Estimates for ideal, clean interfaces

surrogate r2SCAN+rVV10 predicts that a TiSi(110) (Pnma)/NbTe$_2$(10$\bar{1}$) (C2/m) junction has an ideal work of separation (W$_{sep}$) of 0.96 J/m^2.

surrogate r2SCAN+rVV10 predicts that La(111) bonded to C40-structured VSi$_2$(0001) (remark: this method has passed no lab check, and failed one on pairs that react) has a separation work of 2.77 J/m^2.